# Machine-learning estimates for possibly hypothetical materials

Bi10Te9Se6 in Pmm2, No. 25
functional: ML-r²SCAN
total IR intensity: 10980 km/mol

C6H9N3S in P-1, No. 2
functional: ML-r²SCAN
total IR intensity: 5475 km/mol